Values estimated by a neural network for real and hypothetical materials.

| Compound | Theory | Remark | Elastic modulus [GPa] |
|---|---|---|---|
| Si23.3Y8.3Zr3.1O65.3 glass | ML-r2SCAN+rVV10 | a learned potential made the glass | 80 |
| SiB1.889N2.667 glass (density 2.682 g/cm³) | ML-r2SCAN+rVV10 | a learned potential made the glass | 243 |
| magnesium-selenium-sulfur glass (45 at.% Mg, 39 at.% Se and 16 at.% S) | ML-r2SCAN+rVV10 | a learned potential made the glass | 45.8 |
| amorphous As45Ge19Ti36 | ML-r2SCAN+rVV10 | a learned potential made the glass | 79 |
| Al24.6P11O64.4 glass | ML-r2SCAN+rVV10 | a learned potential made the glass | 102 |
| amorphous Zr73Cu27 oxide | ML-r2SCAN+rVV10 | a learned potential made the glass | 127 |
| Hf20.4Ti9.5Ta3O67.2 glass | ML-r2SCAN+rVV10 | a learned potential made the glass | 138 |
| amorphous La71C18H3Fe8 at 2.580 g/cm³ | ML-r2SCAN+rVV10 | a learned potential made the glass | 52.4 |
| Hf19.2Si15.1O59.8N5.9 glass | ML-r2SCAN+rVV10 | a learned potential made the glass | 114 |
| amorphous Zr51H35Hf14 at 2.027 g/cm³ | ML-r2SCAN+rVV10 | a learned potential made the glass | 88 |
| iridium-hafnium-cobalt glass (57 at.% Ir, 31 at.% Hf and 12 at.% Co) | ML-r2SCAN | a learned potential made the glass; the modulus is about 15% above a fully relaxed glass's | 154 |
| Hf27.3Ta5.2O67.5 glass | ML-r2SCAN+rVV10 | a learned potential made the glass | 144 |
| Al27.6Ba15.5O56.9 glass | ML-r2SCAN+rVV10 | a learned potential made the glass | 70 |
| yttrium-boron-hydrogen glass (77 at.% Y, 5 at.% B and 18 at.% H, density 2.886 g/cm³) | ML-r2SCAN+rVV10 | a learned potential made the glass | 79 |
| In21.7Ga8.1Zn7.7Mg5.1O57.4 glass | ML-r2SCAN+rVV10 | a learned potential made the glass | 108 |
| Sn14.4Ta8.6Al8.2Zn3.1O65.7 glass | ML-r2SCAN+rVV10 | a learned potential made the glass | 123 |